Machine-learning estimates, not calculations

compound	symmetry	system	theory	remark	thermodynamic +3/+2 level above the valence band [eV]
4H-SiC	P63mc	nearest-neighbor pair of I substituting for C and substitutional Cu on the C sublattice	surrogate HSE06	shallow levels aren't counted	0.27